Surrogate-model predictions

cubic RbI(100) on top of cubic HfO2(110)
functional: ML-r2SCAN+rVV10
work per unit area to separate the interface into two free surfaces: 0.6 J/m²

TiAl(101)/YF3(111) (β-YF3 type) stack
functional: ML-r2SCAN+rVV10
remark: this method failed a lab check: a work of adhesion's change between two substrates
reversible work per unit area to separate the interface into two free surfaces: 0.8 J/m²

hcp Tl(10-11) on top of orthorhombic NiSi(001)
functional: ML-r2SCAN+rVV10
work per unit area to separate the interface into two free surfaces: 1.4 J/m²

P213 CoSi(111) on Fd-3m YRh2(111)
functional: ML-r2SCAN+rVV10
work per unit area to separate the interface into two free surfaces: 3.9 J/m²

rhombohedral RbDyO2(10-14) on top of fergusonite GdNbO4(010)
functional: ML-r2SCAN+rVV10
work per unit area to separate the interface into two free surfaces: 1 J/m²

P63/mmc Pm(0001) on Cmc21 Si2N2O(100)
functional: ML-r2SCAN+rVV10
remark: this method failed a lab check: work of separation
work per unit area to separate the interface into two free surfaces: 3.2 J/m²

rock-salt LaBi(100) on top of L21 Co2FeAl(111)
functional: ML-r2SCAN+rVV10
work per unit area to separate the interface into two free surfaces: 2.3 J/m²

bcc Cr(111) on top of cubic NbO(100)
functional: ML-r2SCAN+rVV10
work per unit area to separate the interface into two free surfaces: 3.6 J/m²